These calculated values have been blurred a little, so none is exact.

Result for diffusion of the Zr_Al-V_Al complex in wurtzite AlN (#186, doubly negative), approximate HSE06 level, highest saddle-point energy for solute jumps: 1.47 eV.
The approximate r2SCAN lowest energy found relative to the nearest-neighbour configuration for defects 4.02 Å apart in charge state 0 for O-site F neighboring Hf-site La (F_O–La_Hf) in HfO2 (#29) is 0.0 eV.
Within approximate r2SCAN, the segregation energy relative to bulk silicon for substitutional Ga on Ge or Si sites at the Ge/Si(001) interface (0.84×10¹⁴ per cm²) comes to about -0.4 eV.
According to approximate r2SCAN+rVV10 with HSE06 band edges, the conduction band offset ΔEc (positive if lower in PbBi2Te4) for GaS on PbBi2Te4 equals 1.49 eV.
The approximate r2SCAN result for the (-/2-) charge transition level above the VBM of Se-site N neighboring W-site Nb (N_Se–Nb_W) in 2H-WSe2 (#194) is 0.5 eV.
In the case of S in place of P at the interface of In0.5Al0.5P on In0.5Ga0.5P(001) (1.55×10¹⁴ per cm²), the dopant energy on the P sublattice deep inside In0.5Ga0.5P, relative to the primary interface site from approximate r2SCAN is about -0.02 eV.
As for the junction between Zn0.875Mg0.125S and Zn0.3125Cd0.6875S, pseudomorphic on Zn0.5625Mg0.4375S(001), the conduction band offset ΔEc (positive if lower in Zn0.875Mg0.125S) with approximate HSE06+SOC comes out at -0.89 eV.
Here the segregation energy E_seg from the bulk for the sulfur dopant replacing silicon at site 1 of atomic plane 1 (coordinated by 4 Si) at the interface between silicon and amorphous Ti0.50Si0.50, sample 20 is given by approximate HSE06+SOC as about -1.3 eV.
Based on approximate LDA (Quantum ESPRESSO, on a learned potential's structure, mesh ang: 40), the GB segregation energy E_seg per defect for a Σ3 twist (110) grain boundary in Mo with O in hole 1 is estimated at -1.18 eV.
Using approximate r2SCAN, we find that the activation energy for diffusion for Mn migration by the vacancy mechanism in Al (Fm-3m, fcc, on Al's site, paired with a vacancy of Al) is 1.40 eV.
For reference, the approximate HSE06 metastable (-/2-) charge transition level above the VBM for Si-site B neighboring a Si antisite on the N site (B_Si–Si_N) in beta-Si3N4 (remark: B_Si–Si_N(-2) can rearrange into a lower defect; B_Si–Si_N can rearrange into a lower defect) is about 3.61 eV.
